## NaLi3Ta2V2O12 (P1)
ML-r2SCAN results
highest LO frequency of the IR-active modes: 1013 cm⁻¹

## SnZn16Mg7S24 (Pm)
ML-r2SCAN results
highest LO frequency of the IR-active modes: 400 cm⁻¹

## NbNi2BiO6 (R3)
ML-r2SCAN results
highest LO frequency of the IR-active modes: 739 cm⁻¹

## Zn3CdTe4 (P-4m2)
ML-r²SCAN+rVV10 and r²SCAN results
highest LO frequency of the IR-active modes: 202 cm⁻¹

## Ba2Bi2O2Te3 (Pmna)
ML-r²SCAN and r²SCAN+rVV10 results
highest LO frequency of the IR-active modes: 535 cm⁻¹

## Hg4LiSb3S12 (Im-3m)
ML-r2SCAN results
highest LO frequency of the IR-active modes: 367 cm⁻¹

## In2Ag2SeS3 (C2)
ML-r²SCAN+rVV10 and r²SCAN results
highest LO frequency of the IR-active modes: 336 cm⁻¹

## InAuTe2 (I-42m)
ML-r²SCAN and r²SCAN+rVV10 results
highest LO frequency of the IR-active modes: 193 cm⁻¹